Ca7 K2 in Cmcm, No. 63 by ML-r²SCAN+rVV10 => interband ε_2 at 0.5 eV 56
Ca1 Mn1 Pd6 in P4/mmm, No. 123 by ML-r²SCAN => v_l 4.4 km s⁻¹
Hg2CrSnO6 in P21/m by ML-r²SCAN+U => C66 45 GPa
Br1 H3 P1 in Cmc21, No. 36 by ML-r²SCAN+rVV10 => atomization energy per atom 2.7 eV per atom
Au1 Cl4 H14 In1 O1 S1 Sn11 in P-1, No. 2 by ML-r²SCAN+rVV10 => hole density-of-states effective mass 2.1 m₀
C4 Mo1 Ti3 in I4/mmm, No. 139 by ML-r²SCAN => interband ε_2 at 2 eV 12
Cu2 Dy1 Sb1 in Fm-3m, No. 225 by ML-r²SCAN => interband ε_2 at 1.25 eV 21
As1 Cs1 P2 S6 in P21, No. 4 by ML-r²SCAN+rVV10 => electron mass parallel to the c-axis 2.2 m₀